Estimates for ideal, clean interfaces

Fm-3m Cu(100) on P63/mmc AuSn(10-11) by surrogate r²SCAN+rVV10 → W_sep 2.32 J/m²
Fm3̄m La(110) on Cmcm TiSi₂(021) by surrogate r²SCAN+rVV10 → W_sep 2.84 J/m²
film of Sr(111) on scheelite-structured HfGeO₄(001) by surrogate r²SCAN+rVV10 (remark: this method failed a lab check: a work of adhesion's change between two substrates) → W_sep 2.33 J/m²
I4/m Zr₅Te₄(100) on Cmcm AgCuS(010) by surrogate r²SCAN+rVV10 (remark: this method failed a lab check: work of separation) → W_sep 1.02 J/m²
Fm3̄m Co₂MnAl(111) on P6/mmm HfB₂(112̄0) by surrogate r²SCAN+rVV10 → W_sep 4.7 J/m²
P6/mmm LaCu2(0001) on Im-3m Na(110) by surrogate r²SCAN+rVV10 → W_sep 1.3 J/m²
Pm3̄m NbRh₃(110) on Im3̄m W(110) by surrogate r²SCAN+rVV10 → W_sep 5.36 J/m²
P4/nmm TaMoN(001) on Pm3̄m TbHg(110) by surrogate r²SCAN+rVV10 → W_sep 2.08 J/m²
P6₃/mcm Zr₅Si₃(0001) on R3̄m PtTe(0001) by surrogate r²SCAN+rVV10 → W_sep 2.08 J/m²
film of Be(0001) on orthorhombic perovskite-structured CaZrO₃(001) by surrogate r²SCAN+rVV10 (remark: this method failed a lab check: a work of adhesion's change between two substrates) → W_sep 1.24 J/m²
Fddd TiSi₂(010) on I4₁md NbAs(001) by surrogate r²SCAN+rVV10 → W_sep 3.89 J/m²
Fm3̄m LaTe(100) on P6₃/mmc CuS(0001) by surrogate r²SCAN+rVV10 → W_sep 2.27 J/m²
Pm3̄m RuAl(110) on Imma BaAg₂(121) by surrogate r²SCAN+rVV10 → W_sep 2.04 J/m²
Fm3̄m Au(110) on Fm3̄m Co₂MnSn(111) by surrogate r²SCAN+rVV10 → W_sep 3.16 J/m²
Fm-3m Pt(100) on P213 PtAl(110) by surrogate r²SCAN+rVV10 → W_sep 4.35 J/m²
film of Au(001) on Ti-ended 211 MAX-structured Ti₂AlN(0001) by surrogate r²SCAN+rVV10 (remark: this method has passed no lab check, and failed one on pairs that react) → W_sep 4.43 J/m²
Pm3̄m BaMoO₃(111) on Pm3̄m HfIr₃(111) by surrogate r²SCAN+rVV10 → W_sep 4.65 J/m²
Pm3̄m Ti₃AlN(111) on Im3̄m V(100) by surrogate r²SCAN+rVV10 → W_sep 4.2 J/m²
film of Ag(111) on tugarinovite-structured WO₂(111) by surrogate r²SCAN+rVV10 (remark: this method has passed no lab check, and failed one on pairs that react) → W_sep 1.21 J/m²
P6/mmm LaCu₂(101̄0) on F4̄3m AlSb(111)B by surrogate r²SCAN+rVV10 (remark: this method failed a lab check: work of separation) → W_sep 1.97 J/m²
I41md TaAs(103) on I4/mmm In(110) by surrogate r²SCAN+rVV10 → W_sep 1.28 J/m²
I4/mcm Zr₂Si(101) on I4₁/amd Mg₂NF(101) by surrogate r²SCAN+rVV10 (remark: this method failed a lab check: work of separation) → W_sep 1.5 J/m²
Immm Ti₃B₄(001) on Cmcm Zr₃AlN(021) by surrogate r²SCAN+rVV10 → W_sep 3.18 J/m²
Pnma Fe₃C(010) on Fd3̄m YNi₂(111) by surrogate r²SCAN+rVV10 → W_sep 3.55 J/m²